Machine-learning estimates for materials that may not exist:

At the ML-HSE level, Ra3WO6 (P-1) shows an estimated E<sub>g</sub> of 4.12 eV. At the ML-HSE level, Rb<sub>2</sub>Pu<sub>2</sub>ZrS<sub>6</sub> (C2/m, monoclinic) shows an estimated E<sub>g</sub> of 2.23 eV. At the ML-HSE level, Lu<sub>2</sub>Zr<sub>4</sub>O<sub>11</sub> (Cm, monoclinic) shows an estimated E<sub>g</sub> of 5.69 eV. According to ML-HSE, Pd<sub>2</sub>SnS<sub>3</sub> (P-3m1, trigonal) has an estimated E<sub>g</sub> of 0.00 eV. According to ML-HSE, C5H11F2As3 (P-6) has an estimated E<sub>g</sub> of 4.41 eV. At the ML-HSE level, Ba<sub>4</sub>Ru<sub>4</sub>O<sub>11</sub> (Pmm2, orthorhombic) shows an estimated E<sub>g</sub> of 0.00 eV. At the ML-HSE level, Ag<sub>3</sub>AsF<sub>8</sub> (P1, triclinic) shows an estimated E<sub>g</sub> of 3.05 eV. According to ML-HSE, C<sub>5</sub>H<sub>6</sub>N<sub>3</sub>Br (P-1, triclinic) has an estimated E<sub>g</sub> of 3.96 eV.